compound	space group	case	functional	remark	result
cubic CaF₂ (111)/tetragonal ZnCN₂ (100)	-	-	ML-r²SCAN+rVV10	this method failed a lab check	separation work 0.5 J/m^2
Re (0001) on an Al-ended 211 MAX-structured V₂AlC (0001) substrate	-	-	ML-r²SCAN+rVV10	this method failed a lab check	ideal work of separation (W_sep) 4.5 J/m^2
trigonal La₂O₃ (0001)/cubic LiZnP (110)	-	-	ML-r²SCAN+rVV10	this method failed a lab check	separation work 1.1 J/m^2
a-Si₀.₆₈Nb₀.₃₂O₁.₁₄₈N₀.₆₇₄	-	-	ML-r²SCAN+rVV10	a learned potential made the glass	E 116 GPa
Rb₂LiNp₃O₁₂	No. 166	-	ML-DFT-HSE06	-	estimated energy band gap 2.8 eV
a-N₄₉Si₃₅C₁₆ (mass density 2.362 g cm⁻³)	-	-	ML-r²SCAN+rVV10	a learned potential made the glass	E 172 GPa
Mg₃NbAg₃N₃F₄	No. 160	-	ML-DFT-r2SCAN	-	incompressibility 127 GPa
Ge₅TeCl₉	No. 164	-	ML-r²SCAN+rVV10	-	formation energy per atom -0.8 eV per atom
cubic PbS (110) covered by hexagonal Hf₅Al₃N (101̄0)	-	-	ML-r²SCAN+rVV10 with HSE06 band edges	this method failed a lab check	Schottky barrier height for electrons -0.2 eV
V2PdAg2N	P-3m1	-	ML-DFT-r2SCAN	-	formation energy per atom -0.5 eV per atom
Zn₉CdHg₂Se₁₂	No. 25	-	ML-HSE06+D3	-	high-frequency dielectric constant 6.5
(101̄6)-oriented KCr₃Si₂O₉ surface	No. 194	from the bulk band edges	ML-DFT-HSE06	-	ionization potential (IP) 6.7 eV
CdAs₂	No. 98	Cu-for-As substitution, in the growth that favours it most	ML-r²SCAN+rVV10 with HSE06 band edges	further charges may be stable	defect formation energy at mid-gap 1.7 eV
Co in hcp Co at 550 K	-	-	ML-DFT-r2SCAN	-	grain boundary segregation free energy -0.1 eV
amorphous Al₂O₃/crystalline Ru₃MoN₄ interface, interfacial oxygen 2 nm⁻²	-	-	ML-DFT-r2SCAN	a learned potential made the glass	rigid work of separation 2.2 J/m^2
a-In₀.₆₆Zn₀.₁₉Hf₀.₁₅O₀.₈₈₄N₀.₃₉₇	-	-	ML-r²SCAN+rVV10	a learned potential made the glass	E 111 GPa